Approximate values: calculated results with some random noise added.

The transition level (+1/−1) above E_v for a silicon–arsenic defect pair (Si_C–As_C) in diamond (C), according to approximate HSE06, is about 4.80 eV.
Approximate HSE06 puts the association energy (neutral pair from neutral constituents, > 0 is attractive) for Ca on Ga's site next to a vacancy of Ga in wurtzite GaN (P63mc) (remark: the host may rearrange around Ca_Ga–v_Ga(0); Ca_Ga–v_Ga can rearrange into a lower defect) at about 2.3 eV.
Here the double acceptor level (−1/−2) above E_v for a hafnium–carbon defect pair (Hf_Si–C_Si) in β-N4Si3 is given by approximate r2SCAN as about 3.57 eV.
As for monolayer SnS stacked on monolayer MoS2, the conduction band step from MoS2 to SnS with approximate r²SCAN+rVV10 with HSE06 band edges comes out at about 1.11 eV.
The approximate HSE06 association energy (neutral pair from neutral constituents, > 0 is attractive) for a tin–lithium defect pair (Sn_Ga–Li_Ga) in monoclinic Ga2O3 is about 3.44 eV.
The predicted bulk-to-site segregation energy for a-Ni0.50Ge0.50/Ge contact sample #3 with Ge-site C in the film (site #1, neighbors 3 × Ni, 2 × Ge), using approximate r²SCAN (VASP, relaxed), is about -0.1 eV.
Question: For vacancy-mediated gallium diffusion on the ruthenium sublattice in hcp Ru (P6_3/mmc), what is the solute-vacancy binding energy (positive when binding is favorable) in approximate r2SCAN? Answer: about 0.41 eV.
For reference, the approximate r²SCAN+rVV10 with HSE06 band edges p-type Schottky barrier for P-6m2 WN(10-10) on C2/m CuNbO3(110) (remark: this method failed a lab check: a barrier's change between two metals on one substrate) is about 1.86 eV.
